Output of a DFT surrogate (not calculations).

ML-r²SCAN gives MgV5Ru6 (Immm) an A_U of 0.058.
ML-r²SCAN gives PdSn₅ (Cmmm) an electronic density of states at the Fermi level N(E_F) of 0.450 per eV per atom.
ML-HSE06 predicts that C8H20Br2O9 (C2/c) has an estimated E_gap with SO coupling of 5.76 eV.
ML-r²SCAN predicts that Au₅V (R3m) has a reflectivity at 650 nm of 65.1 %.